Wherever a method is named below, the value is a machine-learned estimate of what it would give, not a calculation or measurement. Some random noise has been added.

Using ML-estimated hybrid DFT (HSE06), we find that the E_bind for neutral pair from neutral constituents (positive = bound) for a Znᵢ-Alᵢ pair in diamond cubic silicon is 0.8 eV.
At the ML-estimated DFT (r2SCAN) level, the relaxed work of separation (cost per unit area of detaching the film, with the impurity on the more favourable face) for a layer of Rh (111) on a substrate of rutile-structured MgF₂ (101) with Cl at a dose of 8.9e14 cm^-2 sandwiched between them (remark: not checked against measurements) is about 0.0 J m-2.
When the $\mathrm{Y_{Sn}}$-$\mathrm{V_{Sn}}$ complex in α-SnO (No. 129) is treated with ML-estimated hybrid DFT (HSE06), the binding energy (positive if they attract) (between neutral defects) is 0.6 eV.
ML-estimated hybrid DFT (HSE06) predicts the total association energy (energy released when the vacancy and all dopants come together, all species neutral) for a vacancy whose nearest neighbours include one N and two Te in Si-I to be about 8.1 eV.
The predicted minimum segregation energy (interface minus semiconductor interior, at the most favourable site) for substitutional Ga at the boundary between Si (001) and a film of Eu (bcc) (remark: an idealized interface), using ML-estimated DFT (r2SCAN), is -1.2 eV.
For the W_Ge–Au_i center in zinc-blende Si0.5Ge0.5 (alloy with ordered site occupancy), ML-estimated hybrid DFT (HSE06) gives the E_bind (neutral defects, positive = bound) as 1.1 eV.
In the ML-estimated hybrid DFT (HSE06) description of an Ag–Na defect pair (Ag_{i}–Na_{Si}) in HfSiO4 (I41/amd), the binding energy (positive if they attract) (between neutral defects) is 7.5 eV.
System: F on O's site next to Mn on In's site in bixbyite In2O3 (Ia-3); functional: ML-estimated hybrid DFT (HSE06); complex binding energy for neutral defects (isolated defects minus complex): -0.21 eV.
Applied to O on the Ge site complexed with Co on the Si site in zincblende SiGe (F-43m, alloy with ordered site occupancy), ML-estimated hybrid DFT (HSE06) gives the E$_{bind}$ for neutral defects (isolated defects minus complex) as 1.5 eV.
The value we adopt for the ML-estimated hybrid DFT (HSE06) binding energy (positive if they attract) (between neutral defects) of B on Ge's site next to Ru on Ge's site in diamond-cubic Ge (Fd-3m) is 0.4 eV.
